Surrogate-model predictions

ML-r²SCAN+rVV10 gives Fm-3m Pb(111) on Pm-3m Fe4N(111) a work of separation of 2.3 J/m². ML-r²SCAN+rVV10 gives a film of Ti2AlC(0001) [P63/mmc] on ZnSiO3(100) [C2/c] (remark: this method failed a lab check: work of separation) a work of separation of 2.77 J/m². ML-r²SCAN+rVV10 gives P21/c MoO2(010) on Fm-3m RbCl(100) (remark: this method failed a lab check: work of separation) a work of separation of 0.3 J/m². ML-r²SCAN+rVV10 gives a film of RbF(100) [Fm-3m] on UO3(110) [Pm-3m] a work of separation of 0.65 J/m².